Surrogate-model predictions

Formula & Method & Remark & Work of separation [J/m²] \\
\hline
Fm-3m Cu(100) on F-43m ZnSe(111)A & surrogate r2SCAN+rVV10 & this method failed a lab check: work of separation & 1.2 \\
NbAs (103)/AlB2-type YSi2 (11-20) & surrogate r2SCAN+rVV10 & - & 1.6 \\
Im-3m Fe(100) on P4/mmm CoPt(001) & surrogate r2SCAN+rVV10 & - & 4.2 \\
ThTe (110)/TiTe2 (0001) & surrogate r2SCAN+rVV10 & - & 1.1 \\
Rh (111)/YPO4 (100) interface & surrogate r2SCAN+rVV10 & this method failed a lab check: a work of adhesion's change between two substrates & 0.9 \\
Ti8C5 (01-12)/ScS (100) & surrogate r2SCAN+rVV10 & - & 1.4 \\
Pm-3m ScAl3(110) on P63mc ZnO(11-20) & surrogate r2SCAN+rVV10 & this method failed a lab check: work of separation & 2.1 \\
Ac (111)/TbMg (111) & surrogate r2SCAN+rVV10 & - & 1.6 \\
HoRh (110)/CdTe (110) & surrogate r2SCAN+rVV10 & this method failed a lab check: work of separation & 1.6 \\
P6/mmm LaZn5(10-10) on P63mc MoN(10-11) & surrogate r2SCAN+rVV10 & - & 2.7 \\
SrSn2As2 (0001)/DyH2 (111) & surrogate r2SCAN+rVV10 & - & 0.8 \\
IrGe (011)/TiW (100) [bcc (100)] & surrogate r2SCAN+rVV10 & - & 4.1 \\
P6/mmm NbB2(0001) on P21/c Co2Al9(101) & surrogate r2SCAN+rVV10 & - & 4.5 \\
InGaSb2 (001) [zincblende (100)]/LiBr (100) & surrogate r2SCAN+rVV10 & - & 0.3 \\
TiGa3 (101)/Mo5Si3 (101) & surrogate r2SCAN+rVV10 & - & 3.8 \\
Ge (110)/SrSe (100) & surrogate r2SCAN+rVV10 & - & 0.5 \\
CoPt (100)/FeNi (001) & surrogate r2SCAN+rVV10 & - & 5.3 \\
Ir2Si (001)/TiB (101) & surrogate r2SCAN+rVV10 & - & 5.4 \\
CaTi2O4 (001)/TiH2 (101) & surrogate r2SCAN+rVV10 & - & 1.6 \\
Cu3VSe4 (100)/CoAsS (010) & surrogate r2SCAN+rVV10 & - & 0.9 \\
V3B2 (100)/MnAl (001) & surrogate r2SCAN+rVV10 & - & 5.2 \\
Re (0001)/Ge (100) & surrogate r2SCAN+rVV10 & this method failed a lab check: work of separation & 2.9 \\
Ge (100)/BiOI (001) & surrogate r2SCAN+rVV10 & - & 0.3 \\
Pt (100)/Bi2O2Te (101) & surrogate r2SCAN+rVV10 & this method failed a lab check: work of separation & 2.2 \\
PtAl (100)/Ni2Si (101) & surrogate r2SCAN+rVV10 & - & 3.1 \\
Ir (001)/YSi (111) interface & surrogate r2SCAN+rVV10 & this method has passed no lab check, and failed one on pairs that react & 4.5 \\
TaB (010)/ZnAs (100) & surrogate r2SCAN+rVV10 & this method failed a lab check: work of separation & 3 \\
Sr3Sn2O7 (100)/CaNb2O4 (100) & surrogate r2SCAN+rVV10 & - & 1 \\
Pnma PdGe(101) on P63/mmc ZrNi3(0001) & surrogate r2SCAN+rVV10 & - & 3.4 \\
Ag (001)/NiGe (111) interface & surrogate r2SCAN+rVV10 & this method has passed no lab check, and failed one on pairs that react & 2 \\
Fm-3m Li3Sb(100) on F-43m ScPdSb(110) & surrogate r2SCAN+rVV10 & - & 1.2 \\
Pnma Cr3C2(101) on P63/mmc Hf(0001) & surrogate r2SCAN+rVV10 & - & 5.1 \\